Neural-network predictions for known or invented materials:

We ran ML-r2SCAN+rVV10 on amorphous Hf38In49S8Te5 (remark: a learned potential made the glass) and found that its Young's modulus is 69 GPa.

When amorphous As32Ge20Si13Te35 is calculated with ML-r2SCAN+rVV10 (remark: a learned potential made the glass), the Young's modulus is 27.7 GPa.

When amorphous 63.7ZrO2–24.6SiO2–11.7Ta2O5 (mol%) is calculated with ML-r2SCAN+rVV10 (remark: a learned potential made the glass), the Young's modulus is 107 GPa.

We ran ML-r2SCAN+rVV10 on amorphous 46ZnO–31SnO2–23MgO (mol%) (remark: a learned potential made the glass) and found that its Young's modulus is 116 GPa.

When amorphous 81.5HfO2–8.7Al2O3–9.8BaO (mol%) is calculated with ML-r2SCAN+rVV10 (remark: a learned potential made the glass), the Young's modulus is 131 GPa.

When amorphous C40H30Si30 (2.353 g/cc) is calculated with ML-r2SCAN+rVV10 (remark: a learned potential made the glass), the Young's modulus is 194 GPa.

We ran ML-r2SCAN+rVV10 on amorphous Al68Si27Ba5 oxynitride with 40% N (remark: a learned potential made the glass) and found that its Young's modulus is 162 GPa.

We ran ML-r2SCAN on amorphous P56Ge28Li16 (remark: a learned potential made the glass; the modulus is about 15% above a fully relaxed glass's) and found that its Young's modulus is 57 GPa.

When amorphous As51Nb23Se26 is calculated with ML-r2SCAN+rVV10 (remark: a learned potential made the glass), the Young's modulus is 43.2 GPa.

We ran ML-r2SCAN+rVV10 on amorphous Si59Se27Te14 (remark: a learned potential made the glass) and found that its Young's modulus is 40.5 GPa.

We ran ML-r2SCAN+rVV10 on amorphous 64SiO2–32MgO–4BaO (mol%) (remark: a learned potential made the glass) and found that its Young's modulus is 77 GPa.

We ran ML-r2SCAN+rVV10 on amorphous Al61Cu39 oxide (remark: a learned potential made the glass) and found that its Young's modulus is 125 GPa.